# Predictions of a model fitted to DFT for possibly hypothetical materials (not simulated directly)

With ML-HSE06, we obtain for CaPtF6 (calcium hexafluoroplatinate(IV)) (P-31c) a predicted bandgap energy of 4.90 eV.
Calculations on TeTc3Ni (P1) with ML-DD-r2SCANH with spin-orbit coupling yield a predicted bandgap energy of 0.22 eV.
Calculations on In3Zr2IrN6 (C2/m) with ML-HSE06 yield a predicted bandgap energy of 0.50 eV.
Calculations on Zn2MoO4(SO3) (P21) with ML-HSE06 yield a predicted bandgap energy of 5.01 eV.
With ML-HSE06, we obtain for Ba2Y11Tc2F44 (P42_12) a predicted bandgap energy of 3.34 eV.
With ML-HSE06, we obtain for CdZnSeS (P3m1) a predicted bandgap energy of 2.00 eV.
With ML-HSE06, we obtain for LiAgSc2S4 (Imma) a predicted bandgap energy of 1.94 eV.
With ML-HSE06, we obtain for C10H24Ga2I6P2 (P-1) a predicted bandgap energy of 4.30 eV.
Calculations on Y12Si2Ge4Te3O3 (P4/n) with ML-HSE06 yield a predicted bandgap energy of 0.00 eV.
With ML-HSE06, we obtain for CsClO4 (caesium perchlorate) (P4/nmm) a predicted bandgap energy of 7.71 eV.
With ML-HSE06, we obtain for AlTa3O6 (P6322) a predicted bandgap energy of 2.14 eV.
Calculations on LiHC2O2 (P-1) with ML-HSE06 yield a predicted bandgap energy of 4.68 eV.
Calculations on Hf5H5CuN6O (P2_1/c) with ML-HSE06 yield a predicted bandgap energy of 2.11 eV.
Calculations on Mn2ZrSnO6 (R3) with ML-HSE06 yield a predicted bandgap energy of 3.59 eV.
With ML-HSE06+D3, we obtain for TlTaSe3 (Pnma) a predicted bandgap energy of 0.55 eV.
Calculations on CrIr2N (Pnma) with ML-HSE06 yield a predicted bandgap energy of 0.00 eV.
Calculations on Ba3PtZrSe4O2 (P-1) with ML-HSE06 yield a predicted bandgap energy of 2.09 eV.
With ML-HSE06, we obtain for La3SrGe (Cmcm) a predicted bandgap energy of 0.00 eV.
With ML-HSE06, we obtain for LiMoPO4 (Pnma) a predicted bandgap energy of 2.90 eV.
With ML-HSE06, we obtain for Ba2SbO5 (P2_13) a predicted bandgap energy of 2.72 eV.
With ML-HSE06+D3, we obtain for PtP2O6F2 (C2/m) a predicted bandgap energy of 3.76 eV.
With ML-HSE06, we obtain for TaNb8O (P4/nbm) a predicted bandgap energy of 0.00 eV.
Calculations on CoCu2AgIrCl12 (P2/c) with ML-HSE06 yield a predicted bandgap energy of 0.59 eV.
With ML-DD-RSH-CAM with spin-orbit coupling, we obtain for Na2CaZnAs2 (Pmc2_1) a predicted bandgap energy of 1.09 eV.
Calculations on Hf7Al17Ni9Rh (Pnma) with ML-HSE06 yield a predicted bandgap energy of 0.00 eV.
Calculations on Ag6NiF12 (R-3) with ML-HSE06 yield a predicted bandgap energy of 0.00 eV.
Calculations on K8CuNi7F40 (P1) with ML-PBE0 yield a predicted bandgap energy of 3.50 eV.
With ML-HSE06, we obtain for LiCo2VO6 (Cmc2_1) a predicted bandgap energy of 3.46 eV.
With ML-G0W0 with spin-orbit coupling, we obtain for MgRu2O4 (P4_2/mbc) a predicted bandgap energy of 1.09 eV.
Calculations on Hf2Pd2AlSb (I-42d) with ML-HSE06 yield a predicted bandgap energy of 0.68 eV.
Calculations on SbAu3O6 (P-3) with ML-PBE0 yield a predicted bandgap energy of 1.66 eV.
With ML-HSE06, we obtain for Mo3N4 (I-43d) a predicted bandgap energy of 0.00 eV.